Estimated by a model fitted to DFT

Fe on the Al site complexed with As on the N site in wurtzite AlN was studied in surrogate HSE, where its binding energy of the complex (neutral defects, positive if bound) equals 0.54 eV.

Y on the Hf site complexed with Fe on the Hf site in monoclinic HfO2 in P2_1/c was studied in ML-estimated HSE, where its binding energy of the complex (Fermi level in the middle of the gap, positive if bound) equals -0.1 eV.

Interstitial Co complexed with La on the Y site in cubic Y2O3 was studied in surrogate HSE, where its binding energy of the complex (neutral defects, positive if bound) equals 0.12 eV.

Within surrogate HSE, P on the Al site complexed with Cu on the Al site in sapphire (Al2O3) is found to have a binding energy of the complex ((Cu_Al–P_Al)⁻² formed from Cu_Al⁻² + P_Al⁰, positive if bound) of 0.58 eV.

A vacancy on the Si sublattice complexed with Te on the N site in beta-Si3N4 was studied in surrogate HSE, where its binding energy of the complex (Fermi level at the conduction band minimum, positive if bound) equals 2.73 eV.

Interstitial Cl complexed with P on the N site in wurtzite GaN in P6_3mc was studied in ML-predicted HSE, where its binding energy of the complex ((P_N–Cl_i)⁺¹ formed from P_N⁰ + Cl_i⁺¹, positive if bound) equals 0.35 eV.

Fe on the B site complexed with C on the N site in zinc-blende BN was studied in estimated HSE, where its binding energy of the complex (neutral defects, positive if bound) equals 1.55 eV.

Interstitial Cr next to interstitial Cu in rutile GeO2 in P42/mnm was studied in ML-estimated HSE (remark: shallow levels aren't counted), where its transition level (+4/+3) above Ev equals 1.04 eV.

Within ML-estimated HSE, N on the O site complexed with B on the Zn site in B4 ZnO (remark: shallow levels aren't counted) is found to have a transition level (+3/+1) above Ev of 0.44 eV.

Ti on the Zr site complexed with Mg on the Hf site in ordered Hf0.5Zr0.5O2 in Pc (an ordered alloy) was studied in ML-estimated HSE (remark: shallow levels aren't counted), where its triple acceptor level (-2/-3) above Ev equals 4.19 eV.

Interstitial Cu complexed with Cl on the C site in 4H-SiC was studied in surrogate HSE, where its binding energy of the complex ((Cl_C–Cu_i)⁺¹ formed from Cl_C⁰ + Cu_i⁺¹, positive if bound) equals 1.44 eV.

Interstitial Li complexed with Zn on the In site in CuAu-I ordered In0.5Ga0.5As in P-4m2 (an ordered alloy) was studied in ML-estimated HSE, where its binding energy of the complex (neutral defects, positive if bound) equals 1.01 eV.

Within surrogate HSE, Cd on the Si site complexed with Ca on the Si site in alpha-quartz SiO2 is found to have a binding energy of the complex (neutral defects, positive if bound) of 2.93 eV.

Ge on Sc's site next to Y on Sc's site in cubic Sc2O3 in Ia-3 was studied in ML-estimated HSE, where its binding energy of the complex ((Ge_Sc–Y_Sc)⁻³ formed from Ge_Sc⁻³ + Y_Sc⁰, positive if bound) equals 0.24 eV.

Within ML-HSE, vacancy-mediated Si diffusion on the Al sublattice in zinc-blende AlAs (2- charge state) is found to have a migration barrier of 2.3 eV.

Br on O's site next to interstitial C in bixbyite In2O3 in Ia-3 was studied in ML-estimated HSE, where its binding energy of the complex ((Br_O–C_i)⁺⁵ formed from Br_O⁺¹ + C_i⁺⁴, positive if bound) equals -1.41 eV.

Vacancy-mediated C diffusion on the O sublattice in tetragonal ZrO2 (neutral charge state) was studied in ML-estimated r²SCAN, where its migration barrier equals 1.52 eV.

Interstitial K complexed with interstitial C in anatase TiO2 was studied in ML-HSE, where its binding energy of the complex (Fermi level in the middle of the gap, positive if bound) equals -0.21 eV.

Te on the O site complexed with F on the O site in MgO in Fm-3m was studied in ML-predicted HSE, where its binding energy of the complex (neutral defects, positive if bound) equals 0.36 eV.

Interstitial Fe complexed with K on the La site in rhombohedral LaAlO3 in R-3c was studied in surrogate HSE, where its binding energy of the complex (Fermi level in the middle of the gap, positive if bound) equals 0.67 eV.

Within ML-r²SCAN, Re migration by the vacancy mechanism in ZrN in Fm-3m (rock-salt, on N's site, paired with a vacancy of N) is found to have a migration barrier of 3.95 eV.

W interstitial migration in cuprite Cu2O (neutral charge state) was studied in ML-predicted HSE, where its migration barrier equals 1.38 eV.

Within estimated HSE, interstitial C next to interstitial Fe in C in Fd-3m (remark: shallow levels aren't counted) is found to have a double donor level (+2/+1) above Ev of 0.21 eV.

K on the Ce site complexed with Al on the Ce site in ceria (CeO2) in Fm-3m was studied in ML-predicted HSE (remark: shallow levels aren't counted), where its transition level (-2/-4) above Ev equals 1.67 eV.